ML-r²SCAN+rVV10 with HSE06 band edges gives CuPd(110) on MgAl2O4(001) (spinel structure) a ΦBn of 3.58 eV. ML-HSE06 + SOC predicts that In0.625Ga0.375As0.6875P0.3125/In0.25Ga0.75As0.25Sb0.75 on In0.125Al0.875As(001) (remark: this method failed a lab check) has a conduction band offset Ec(In0.25Ga0.75As0.25Sb0.75) − Ec(In0.625Ga0.375As0.6875P0.3125) of 0.39 eV. ML-r2SCAN meta-GGA gives Ca4As12P in Im-3m a B0 of 58 GPa. ML-r2SCAN meta-GGA gives the (112) surface of Er6Cu2Ag3Sn2 in Immm a work function φ of 3.57 eV. ML-HSE06 hybrid DFT predicts that hexagonal La2PtGe3 in P6/mmm has an estimated Eg of 0.00 eV. ML-r2SCAN meta-GGA gives monoclinic Ca3ZnGa3 in C2/m a plasma energy ħω_p of 3.11 eV. ML-r²SCAN+rVV10 predicts that orthorhombic Li2Sn3S4 in Ibam (at a temperature of 300 K) has a κL (isotopically pure) of 1.06 W/(m·K). ML-r2SCAN meta-GGA predicts that a (10-1) slab of monoclinic Ba(O2)2 (barium superoxide) in C2 (from the bulk band edges) has an ionization potential (IP) of 5.01 eV. ML-r²SCAN+rVV10 gives P-62m Pd2Si(0001) on P63/mmc Co(0001) (remark: this method failed a lab check) a work of separation of 3.52 J/m2. ML-r2SCAN meta-GGA predicts that amorphous phosphorus hafnium silicon oxide (Hf/(P+Hf+Si) = 0.12, Si/(P+Hf+Si) = 0.12) (remark: a learned potential made the glass) has a zero-frequency dielectric constant of 5.45. ML-r²SCAN+rVV10 with HSE06 band edges gives C2/c BiO2(111) contacted by Cmcm Hf3AlN(001), coincidence cell 2 (remark: this method failed a lab check) a ΦBn of 0.04 eV. ML-r²SCAN with HSE06 band edges predicts that ZnO(0001) covered by PtPb4 (remark: this method failed a lab check) has a ΦBn of -0.40 eV.